compound & symmetry & method & E_form [eV per atom] \\
\hline
Na8As2Se & Immm, orthorhombic & ML-r2SCAN+rVV10 & -0.7 \\
BaCaB12O8N8 & Pc & ML-HSE & -2.0 \\
RhAgZn6 & Pmm2, orthorhombic & ML-r²SCAN & -0.2 \\
TlSrCl3 & Pnma & ML-r2SCAN+rVV10 & -2.2 \\
Ag6MnF12 & R-3, rhombohedral & ML-r²SCAN & -1.6 \\
PrCr7Co2Ag2C5 & Pmm2, orthorhombic & ML-r²SCAN & 0.0 \\
Ca2MoN3 & C2/c, monoclinic & ML-r²SCAN & -1.0 \\
Nd3Tl & Pm-3m, cubic & ML-r²SCAN & -0.3 \\
MgZn3O4 & Cm & ML-r2SCAN+rVV10 & -2.0 \\
CsMnFe2Cl8 & C2/m & ML-r2SCAN+U+rVV10 & -1.4 \\
Si3MoN3 & P222_1, orthorhombic & ML-r²SCAN & -0.8 \\
La4Al2N2Se & C2/m & ML-r2SCAN+rVV10 & -1.3 \\
Ra2UO2N2 & I4/mmm, tetragonal & ML-r²SCAN & -2.2 \\
La2VAg & P2/m & ML-r²SCAN & 0.0 \\
YScGeRhS2 & I-4m2, tetragonal & ML-r2SCAN+rVV10 & -1.6 \\
Li6NbTe4I3 & R3, rhombohedral & ML-r²SCAN & -1.0 \\